Estimates from a network trained on simulations for possibly hypothetical materials (not simulated directly)

ML-r2SCAN run on AlOs3(PO4)6 (space group R3) finished: maximum phonon frequency = 1245 cm-1
ML-r²SCAN+rVV10 run on PRu2O3F3 (space group P21/c) finished: maximum phonon frequency = 1105 cm-1
ML-r²SCAN+rVV10 run on MgCaSrSbAs (space group Cmc21) finished: maximum phonon frequency = 303 cm-1
ML-r²SCAN+rVV10 run on ordered K0.5Na0.5S2 (space group I-42d) finished: maximum phonon frequency = 487 cm-1
ML-r2SCAN run on Sn5Pt10Hf16 (space group F-43m) finished: maximum phonon frequency = 200 cm-1
ML-r²SCAN+U run on GaFeLa2O6 (space group R-3) finished: maximum phonon frequency = 694 cm-1
ML-r2SCAN run on Pt10Mg5Si16 (space group F-43m) finished: maximum phonon frequency = 466 cm-1
ML-r2SCAN run on HfSb2PdPt9Se7 (space group P1) finished: maximum phonon frequency = 249 cm-1
ML-r2SCAN run on Lu2H3As3O9 (space group Pnma) finished: maximum phonon frequency = 3113 cm-1
ML-r²SCAN+U run on MoGdBa2O6 (space group C2/m) finished: maximum phonon frequency = 792 cm-1
ML-r2SCAN run on Al5Ac3O12 (space group Ia-3d) finished: maximum phonon frequency = 795 cm-1
ML-r2SCAN run on Ti6GaAl (space group Pm-3) finished: maximum phonon frequency = 322 cm-1
ML-r2SCAN run on Co2Na2GeS4 (space group P2/c) finished: maximum phonon frequency = 381 cm-1
ML-r2SCAN run on LaTbP2S6 (space group P-1) finished: maximum phonon frequency = 583 cm-1
ML-r2SCAN run on Si2C3H6 (space group R-3c) finished: maximum phonon frequency = 3087 cm-1
ML-r2SCAN run on SnIn4CuS8 (space group F-43m) finished: maximum phonon frequency = 321 cm-1
ML-r²SCAN+U run on PtZn2O4 (space group C2/c) finished: maximum phonon frequency = 683 cm-1
ML-r2SCAN run on BaCu4TiO17V4 (space group P4212) finished: maximum phonon frequency = 985 cm-1
ML-r2SCAN run on Sm3TlO6 (space group Ia-3) finished: maximum phonon frequency = 566 cm-1
ML-r²SCAN+rVV10 run on InLiSe2 (space group I4/mcm) finished: maximum phonon frequency = 364 cm-1
ML-r²SCAN+rVV10 run on GeZnSb (space group C2/m) finished: maximum phonon frequency = 261 cm-1
ML-r2SCAN run on ZnBeMgTe3 (space group P-1) finished: maximum phonon frequency = 465 cm-1
ML-r2SCAN run on Al20Rh2La (space group Fd-3m) finished: maximum phonon frequency = 410 cm-1
ML-r2SCAN run on Pt16Pd7Sc6 (space group Fm-3m) finished: maximum phonon frequency = 248 cm-1
ML-r2SCAN run on Au7Ge (space group Fm-3m) finished: maximum phonon frequency = 148 cm-1
ML-r²SCAN+rVV10 run on TaTl3Se4 (space group I-43m) finished: maximum phonon frequency = 277 cm-1
ML-r2SCAN run on Sc6SeO12 (space group R-3) finished: maximum phonon frequency = 776 cm-1
ML-r²SCAN+rVV10 run on NaYO2 (space group C2/c) finished: maximum phonon frequency = 592 cm-1
ML-r2SCAN run on Rh2Pd2Mn (space group I4/mmm) finished: maximum phonon frequency = 250 cm-1
ML-r2SCAN run on Hf2IrAlSb2 (space group I-42d) finished: maximum phonon frequency = 332 cm-1
ML-r2SCAN run on In2V6Lu15Si2O41 (space group C2/m) finished: maximum phonon frequency = 906 cm-1
ML-r2SCAN run on Ba7Ca7Si7P2Ir (space group Pnma) finished: maximum phonon frequency = 329 cm-1